Approximate values from a learned model for materials that may not exist (not calculations)

| compound | symmetry | method | electron-polaron binding energy E_b [meV] |
|---|---|---|---|
| Fr1 Np2 O6 | P-1 | ML-r2SCAN+rVV10 and r2SCAN | 203 |
| K1 Na1 O4 Y2 | P4/mmm | ML-r2SCAN | 169 |
| K14P2S3N6 | P-3 | ML-r2SCAN | 82 |
| ZnGa4As4S | R3m | ML-r2SCAN | 4 |
| Sm2TiO5 | Pnma | ML-r2SCAN | 326 |
| Mg1 O2 | Pna2_1 | ML-r2SCAN | 367 |
| Ag2 S4 Si1 Sr1 | I-42m | ML-r2SCAN+rVV10 and r2SCAN | 26 |
| Sr2CdTeSe6 | P21/c | ML-r2SCAN | 17 |
| Ca3 Pt1 S2 | Immm | ML-r2SCAN+rVV10 and r2SCAN | 50 |
| Be1 Ca2 P2 | Cmc2_1 | ML-r2SCAN | 35 |
| K2Sr2(CO3)3 | R3 | ML-r2SCAN | 187 |
| Mg5 O6 Zn1 | C2/m | ML-r2SCAN | 147 |
| ThTiSi2O8 | Ccce | ML-r2SCAN | 402 |
| Ba3 Hf2 O9 Zr1 | P-3m1 | ML-r2SCAN | 168 |
| Al2 N1 O6 P1 | P1 | ML-r2SCAN | 389 |
| ZnSnF4 | P4/nmm | ML-r2SCAN+rVV10 and r2SCAN | 186 |
| B5 F3 O7 Sr1 | Cmc2_1 | ML-r2SCAN | 208 |
| Nd1 O4 Ta1 | Pnc2 | ML-r2SCAN | 247 |
| Ga1 Lu1 Se3 | Cmc2_1 | ML-r2SCAN+rVV10 and r2SCAN | 26 |
| Ag1 Bi1 O8 Se2 | I-4 | ML-r2SCAN | 120 |
| Al3 Ca3 P5 | R-3c | ML-r2SCAN+rVV10 and r2SCAN | 56 |
| As7 Ba3 Ge3 O27 Pr1 | P-1 | ML-r2SCAN | 137 |
| C1 Ho4 O4 | Cmc2_1 | ML-r2SCAN | 99 |
| RaSn(VO4)2 | P-1 | ML-r2SCAN | 332 |